Values estimated by a neural network for materials that may not exist:

ML-r2SCAN+rVV10 run on strontium magnesium phosphide (SrMg₅P₄) [P-3m1] finished: compression modulus = 62 GPa